# Neural-network predictions (not simulated directly)

Task: estimate the ML-DFT-r2SCAN result for La3Ti5Cr3Sb6As6 (space group P-31m).
Answer: lowest plasma frequency ω_p 1.17 eV

Q: What does ML-DFT-r2SCAN give for ZrNb6Ni9Pd14 (space group Pmmm, #47)?
A: The lowest plasma frequency ω_p is 2.11 eV.

Task: estimate the ML-DFT-r2SCAN result for Zr4CrSi3 (space group I4/mcm, #140).
Answer: lowest plasma frequency ω_p 1.63 eV

Task: estimate the ML-DFT-r2SCAN result for La2InSb (space group Pmmn, #59).
Answer: lowest plasma frequency ω_p 1.23 eV

Q: What does ML-r²SCAN+rVV10 give for Sm6Tm2Ir4CN3 (space group C2/c, #15)?
A: The lowest plasma frequency ω_p is 1.52 eV.

Task: estimate the ML-DFT-r2SCAN result for YMgBi (space group P63/mmc, #194).
Answer: lowest plasma frequency ω_p 2.72 eV

Task: estimate the ML-DFT-r2SCAN result for YIn2Sn (space group P4/mmm).
Answer: lowest plasma frequency ω_p 6.46 eV

Task: estimate the ML-DFT-r2SCAN result for Hf2TaC3 (space group P-3m1, #164).
Answer: lowest plasma frequency ω_p 5.07 eV

Task: estimate the ML-DFT-r2SCAN result for Zr6GaC3 (space group P21/m, #11).
Answer: lowest plasma frequency ω_p 1.58 eV

Q: What does ML-DFT-r2SCAN give for Sc2Mg6La (space group P6/mmm, #191)?
A: The lowest plasma frequency ω_p is 3.09 eV.

Task: estimate the ML-DFT-r2SCAN result for YZrNi2Si2 (space group Pmn21, #31).
Answer: lowest plasma frequency ω_p 1.93 eV

Task: estimate the ML-DFT-r2SCAN result for Mg3Ga3Si2Ni12Pt12 (space group P4/mmm, #123).
Answer: lowest plasma frequency ω_p 2.44 eV

Q: What does ML-DFT-r2SCAN give for PrRhAl (space group Pnma, #62)?
A: The lowest plasma frequency ω_p is 2.35 eV.

Q: What does ML-DFT-r2SCAN give for ErNa9Ga2 (space group I41/amd)?
A: The lowest plasma frequency ω_p is 1.86 eV.

Task: estimate the ML-DFT-r2SCAN result for CsZr2Ga5Ni3 (space group Cm, #8).
Answer: lowest plasma frequency ω_p 1.46 eV

Q: What does ML-DFT-r2SCAN give for Ca7Mn13 (space group Pmn21, #31)?
A: The lowest plasma frequency ω_p is 0.74 eV.

Task: estimate the ML-DFT-r2SCAN result for ScFe2C (space group P42/mbc, #135).
Answer: lowest plasma frequency ω_p 1.83 eV

Q: What does ML-DFT-r2SCAN give for YLaPd2Pt6C2 (space group P6/mmm, #191)?
A: The lowest plasma frequency ω_p is 2.85 eV.

Q: What does ML-DFT-r2SCAN give for RbCa3In3B6O7 (space group Amm2, #38)?
A: The lowest plasma frequency ω_p is 0.08 eV.

Q: What does ML-DFT-r2SCAN give for RuWCAs (space group P-6m2, #187)?
A: The lowest plasma frequency ω_p is 3.77 eV.

Task: estimate the ML-DFT-r2SCAN result for Ru3PdAl4 (space group Pmmm, #47).
Answer: lowest plasma frequency ω_p 4.52 eV

Q: What does ML-r²SCAN+rVV10 give for La8P3TeS4 (space group R-3m)?
A: The lowest plasma frequency ω_p is 3.16 eV.

Q: What does ML-DFT-r2SCAN give for La4NiZn3 (space group P4/mmm, #123)?
A: The lowest plasma frequency ω_p is 3.09 eV.

Task: estimate the ML-r²SCAN+rVV10 result for Ca3La2Sb4 (space group Ama2, #40).
Answer: lowest plasma frequency ω_p 0.29 eV

Q: What does ML-DFT-r2SCAN give for Ni4AuP (space group C2/c, #15)?
A: The lowest plasma frequency ω_p is 3.20 eV.

Q: What does ML-DFT-r2SCAN give for In9Mo4O3 (space group P63/mmc, #194)?
A: The lowest plasma frequency ω_p is 1.60 eV.

Task: estimate the ML-DFT-r2SCAN result for Y2ScAl3 (space group P4/mmm).
Answer: lowest plasma frequency ω_p 2.91 eV

Task: estimate the ML-DFT-r2SCAN result for ordered Ca6In2.5Ga2.5Au (space group Fmm2, #42).
Answer: lowest plasma frequency ω_p 1.79 eV

Task: estimate the ML-DFT-r2SCAN result for TaNb4ZnIn3Cu3 (space group Cm, #8).
Answer: lowest plasma frequency ω_p 1.96 eV

Q: What does ML-DFT-r2SCAN give for Ti2NbFe (space group P4/mmm, #123)?
A: The lowest plasma frequency ω_p is 3.51 eV.

Task: estimate the ML-DFT-r2SCAN result for Mg4ScNb2Fe5Tc2 (space group P321).
Answer: lowest plasma frequency ω_p 1.39 eV

Q: What does ML-DFT-r2SCAN give for Ta3Ag2 (space group C2/m, #12)?
A: The lowest plasma frequency ω_p is 3.23 eV.